These calculated values have been blurred a little, so none is exact

Task: estimate the approximate hybrid DFT (HSE06) result for F on O's site next to Sc on Hf's site in HfO2 [Pca21].
Answer: transition level (0/-2) above E_v 5.46 eV

Q: What does approximate hybrid DFT (HSE06) give for the V_Hf–V_O complex in monoclinic ordered Hf₀.₅Zr₀.₅O₂ [Pc] (alloy with ordered site occupancy) (remark: the host may rearrange around v_Hf–v_O(+1); the host may rearrange around v_Hf–v_O(0))?
A: The donor level (+1/0) above E_v is 1.43 eV.